Formula & Symmetry & Functional & Constringence \\
\hline
C26H36N2O6P2 & P-1, no. 2 & ML-r2SCAN+rVV10 shifted to the HSE06 gap & 31.3 \\
Li2GeF6 & P2_1, no. 4 & ML-r2SCAN shifted to the HSE06 gap & 116 \\
K2TlTaO4 (potassium thallium tantalum oxide) & Cc, no. 9 & ML-r2SCAN shifted to the HSE06 gap & 27.2 \\
Hf7SiO16 & P-1, no. 2 & ML-r2SCAN shifted to the HSE06 gap & 49.2 \\
Y4Rh2O9 (yttrium rhodium oxide) & P321, no. 150 & ML-r2SCAN shifted to the HSE06 gap & 21.3 \\
RbV3O6(SeO3)2 & P6_3, no. 173 & ML-r2SCAN shifted to the HSE06 gap & 18.8 \\
Li3CrH6 (lithium chromium hydride) & Fm-3m, no. 225 & ML-r2SCAN shifted to the HSE06 gap & 28.6 \\
TiSi2O3N2 & Cmcm, no. 63 & ML-r2SCAN shifted to the HSE06 gap & 17.1 \\
CsAgPtBr6 & P312 & ML-r2SCAN+rVV10 shifted to the HSE06 gap & 6.7 \\
B14H9O10Ge2Yb & P-1 & ML-r2SCAN+rVV10 shifted to the HSE06 gap & 20.8 \\
Sr6FeRh(BO3)6 & R-3 & ML-r2SCAN shifted to the HSE06 gap & 31.7 \\
Cs2KRhH6 & Fm-3m & ML-r2SCAN shifted to the HSE06 gap & 26.3 \\